Formula & Symmetry & Functional & Photon energy hν at the 10 per micron onset of direct absorption [eV] \\
\hline
Cs₃NaZn₂Sn₂ & Pm & ML-r2SCAN shifted to the HSE06 gap & 1.5 \\
BeSc₂S₄ & Pnma & ML-r2SCAN shifted to the HSE06 gap & 3.5 \\